According to an ML model of a dielectric-dependent hybrid+SOC, the SrSn0.75Zr0.25O3/BaSn0.5Zr0.5O3 heterojunction, (001) orientation, at the in-plane lattice constant of KNb0.75Sb0.25O3 (remark: this method failed a lab check) has a conduction-band offset (BaZr0.5Sn0.5O3 minus SrZr0.25Sn0.75O3) of 1.39 eV.

At the ML model of a dielectric-dependent hybrid+SOC level, the β-Al0.25In0.25Ga1.5O3/β-Ga0.75Al1.25O3 heterojunction, (−201) orientation, at the in-plane lattice constant of β-Ga2O3 (remark: this method failed a lab check) shows a conduction-band offset (β-Al1.25Ga0.75O3 minus β-Al0.25In0.25Ga1.5O3) of 0.90 eV.

At the ML model of a dielectric-dependent hybrid+SOC level, the Sr0.5Ba0.5HfO3/SrSnO3 heterojunction, (001) orientation, at the in-plane lattice constant of SrTiO3 (remark: this method failed a lab check) shows a conduction-band offset (SrSnO3 minus Ba0.5Sr0.5HfO3) of -1.64 eV.

According to an ML model of a dielectric-dependent hybrid+SOC, the β-Al0.25In0.5Ga1.25O3/β-Ga1.75In0.25O3 heterojunction, (010) orientation, at the in-plane lattice constant of β-ScInO3 (remark: this method failed a lab check) has a conduction-band offset (β-In0.25Ga1.75O3 minus β-Al0.25In0.5Ga1.25O3) of -0.01 eV.